Within ML-DFT-r2SCAN, Na4 O5 S1 in C2/c, no. 15 is found to have a predicted electronic band gap of 3.9 eV. Ca2 Mn1 O10 Sn3 in F222, no. 22 was studied in ML-DFT-r2SCAN, where its predicted electronic band gap equals 2.1 eV. Within ML-r2SCAN+rVV10, Ag1 Hg1 Se1 in C2/m, no. 12 is found to have a predicted electronic band gap of 0.7 eV. Within ML-r2SCAN+U+rVV10, GdLa3O4Cl4 in Pmm2 is found to have a predicted electronic band gap of 4.5 eV.